According to ML-DFT (r2SCAN), hexagonal SrIr4Mn in P6/mmm (remark: without LO-TO splitting) has a top zone-centre optical mode of 249 1/cm.
At the ML-r²SCAN+U level, monoclinic Li3V2Fe3OF11 in Cc (remark: without LO-TO splitting) shows a top zone-centre optical mode of 619 1/cm.
According to ML-DFT (r2SCAN), ZnIr in P4/mmm (remark: without LO-TO splitting) has a top zone-centre optical mode of 210 1/cm.
According to ML-DFT (r2SCAN), orthorhombic CsPdTlF6 in Pnma (remark: without LO-TO splitting) has a top zone-centre optical mode of 544 1/cm.
At the ML-DFT (r2SCAN) level, orthorhombic Rb2CuAuO4 in Amm2 (remark: without LO-TO splitting) shows a top zone-centre optical mode of 686 1/cm.
According to ML-DFT (r2SCAN), Zn2V2O7 in C2/m (remark: without LO-TO splitting) has a top zone-centre optical mode of 956 1/cm.
According to ML-DFT (r2SCAN), orthorhombic B2O3 in Fdd2 (remark: without LO-TO splitting) has a top zone-centre optical mode of 1632 1/cm.
According to ML-HSEsol, tetragonal CuZn2NiSe4 in I-4 (remark: without LO-TO splitting) has a top zone-centre optical mode of 254 1/cm.
According to ML-PBE0, rhombohedral LuZn2Hf2F15 in R3c (remark: without LO-TO splitting) has a top zone-centre optical mode of 663 1/cm.
According to ML-DFT (r2SCAN), tetragonal NdHf3S6 in I41/amd (remark: without LO-TO splitting) has a top zone-centre optical mode of 369 1/cm.
According to ML-DFT (r2SCAN), rhombohedral La3NbMoO10 in R-3 (remark: without LO-TO splitting) has a top zone-centre optical mode of 840 1/cm.
At the ML-DFT (r2SCAN) level, hexagonal SrGa2O6 in P63/mcm (remark: without LO-TO splitting) shows a top zone-centre optical mode of 883 1/cm.
According to ML-DFT (r2SCAN), Th4HfGe3 in I4/mcm (remark: without LO-TO splitting) has a top zone-centre optical mode of 186 1/cm.
At the ML-DFT (r2SCAN) level, CaAgSF in P4/nmm (remark: without LO-TO splitting) shows a top zone-centre optical mode of 350 1/cm.
At the ML-r²SCAN+U level, monoclinic NiInF5 in C2/c (remark: without LO-TO splitting) shows a top zone-centre optical mode of 600 1/cm.
According to ML-HSE06+D3, Sr4Li3CuBi4S12 in P-1 (remark: without LO-TO splitting) has a top zone-centre optical mode of 388 1/cm.